Estimates, from a fitted model

ML-estimated band gap [eV]:
Al2Ge4Ir4Sr = 0.39
BiSeI0.9Cl0.1 = 1.29
Cs2Nb0.6Ta0.4Cl6 = 1.48
RbNd0.97Si0.03O2 = 4.63
In0.16Ga0.84P = 2.25
CaV3.92P0.08O9 = 1.98
Ag2BeGeS4 = 2.89
GeO3Tl2 = 2.84
AgDyS2 = 2.45
Ag5CsSe5Si = 1.69
BaS4SnSr = 2.83
S8V4Zr = 0.21
Tm2Hf0.08Sn1.92O7 = 4.89
PrSe3Y (space group Pnma, No. 62) = 1.62
Cd3Cl2Se2 = 2.58
Sn0.7In0.3Sb2Te4 = 0.39
Al1.93Cu0.07O3 (space group R-3c, No. 167) = 4.50
Te0.95SnSe0.05O4 = 3.98
KP2S6Yb = 1.87
BaCuNdSe3 = 1.94
Y0.94La0.06CoO3 = 1.32
Cs1.29Sb0.2Se1.71 = 1.81
AgAlS4Zn2 = 3.25
Ag2As2CdS6 = 2.02